Properties predicted by machine learning (not simulated directly):

ML-r2SCAN run on MgTi2B6 (P63/mmc) finished: modulus of rigidity (G) = 215 GPa
ML-r2SCAN run on Sc3As (Pm-3m, no. 221), (210) facet finished: work function = 3.29 eV
ML-r²SCAN+rVV10 run on Ga3As2P5 (P-1, no. 2), (-112) facet finished: E_vac − E_VBM = 5.35 eV
ML-r²SCAN+rVV10 with HSE06 band edges run on W(110) deposited on monoclinic tungsten trioxide-structured WO3(−101) finished: φBn = -0.09 eV
ML-r²SCAN+rVV10 run on InSe(0001) (P-6m2)/rhombohedral TlBiS2(10-14) (remark: this method failed a lab check) finished: separation work = 0.29 J/m^2
ML-r2SCAN run on SiO2/HfO2 (amorphous, oxide dipole layer with Ag/W = 75/25) (remark: a learned potential made the glass; this method failed a lab check; the HfO2 is largely crystalline) finished: ΔVth = -0.866 V
ML-r2SCAN run on AcAgS2 (P21/c) finished: low-frequency dielectric constant = 17.5
ML-r2SCAN run on KAgTiO3 (P1, no. 1) finished: hole effective mass = 2.90 mₑ
ML-r²SCAN+rVV10 run on K3InSe3 (P42/nnm, no. 134), (001) facet, from the bulk band edges finished: E_vac − E_VBM = 4.24 eV
ML-r²SCAN+rVV10 run on RaAc11Sc4N8 (Pmmm, no. 47) finished: estimated bandgap energy = 0.00 eV
ML-r2SCAN run on AcBThO6 (R-3m, no. 166), (01-18) facet finished: surface energy per unit area = 0.60 J/m^2
ML-r2SCAN run on a-Al0.47Si0.37Y0.16O1.38N0.21 (remark: a learned potential made the glass) finished: static dielectric constant = 8.8
ML-r2SCAN run on Ni5Pd (Cmmm, no. 65) finished: estimated bandgap energy = 0.00 eV
ML-r²SCAN+U run on C16H17CuNO4S (P-1, no. 2) finished: modulus of rigidity (G) = 5.9 GPa
an ML model of a dielectric-dependent hybrid+SOC run on interface of KTaO3 with PbSnO3, coherently strained to (001)-oriented AgNbO3 (remark: this method failed a lab check) finished: conduction-band edge of PbSnO3 above that of KTaO3 = 0.08 eV
ML-r²SCAN+rVV10 run on MgRu2Se5 (Pca21, no. 29) finished: isotope-pure κph at T = 300 K, averaged over directions (BTE, r2SCAN) = 9.1 W m⁻¹ K⁻¹
ML-r²SCAN+U run on Li4PbTiO6 (C2, no. 5) finished: electron band mass = 0.90 mₑ
ML-r2SCAN run on BaOH·H2O (P21/c) (remark: without LO-TO splitting) finished: maximum zone-center phonon frequency (no LO-TO splitting) = 3691 cm⁻¹
ML-HSE06 run on SrCaLa12P8Se40 (P21/c) finished: ion-clamped dielectric constant = 6.94
ML-r2SCAN run on a-Ta2O5-SiO2-CaO-HfO2 (28.2 mol% CaO, 24.7 mol% HfO2 and 17.6 mol% Ta2O5, balance SiO2) (remark: a learned potential made the glass) finished: static dielectric constant = 12.5
ML-r²SCAN+rVV10 run on HgHI (C2, no. 5) finished: hole effective mass = 0.95 mₑ
ML-r²SCAN+rVV10 run on Mg3Zn2AgSn2Sb7 (I-4m2, no. 119) finished: estimated bandgap energy = 0.00 eV
ML-r²SCAN+rVV10 run on amorphous Ba63B37 at 1.752 g/cm³ (remark: a learned potential made the glass) finished: E = 18.9 GPa
ML-r2SCAN run on NNi13Pd2Al4 (C2/m, no. 12) finished: modulus of rigidity (G) = 84 GPa